Estimates, from a fitted model

# ML-estimated Debye temperature [K]; ML-estimated Young's modulus [GPa]; ML-estimated volume per atom V₀ [Å³]; ML-estimated thermal conductivity k [W/(m K)]; ML-estimated energy of formation [eV/atom]
YSb0.2P0.8, 370 131 24.0 4.99 -1.69
Mn-Co-Bi compound MnCoBi3, 120 35.0 24.0 5.2 0.00
Os-Sn compound OsSn2 (Pmmn), 280 168 20.1 17.3 -0.02
Eu-Rh-Sn compound EuRhSn, 210 91 22.0 4.36 -0.79
Nb-Al-Mg compound NbAl0.3Mg1.7, 380 121 19.41 6.6 -0.08
Ca3.7Ho0.3Bi3, 180 53 31.6 0.79 -0.97
Ta0.15Ti0.85, 310 116 17.62 14.4 0.00
Ba3Sn3SO11, 350 111 15.43 1.71 -2.42
strontium ruthenium boride (SrRuB2), 410 174 15.05 14.6 -0.37
KCa2Mg2P2O2, 440 112 18.28 2.96 -1.90
Ge1.17Nb20.4Ru5.7Si2.73, 400 271 16.43 11.7 -0.38
MgO2, 820 230 9.47 14.5 -2.08
strontium zinc ruthenium sulfide (SrZn3Ru4S12), 350 110 17.82 2.18 -0.80
PbTeSe2, 150 35.6 28.3 0.65 -0.26
potassium chromium nickel oxide (K2Cr2NiO8), 320 46.8 15.55 2.26 -1.84
strontium ruthenium silicide (Sr3Ru4Si4), 300 112 20.5 18.0 -0.63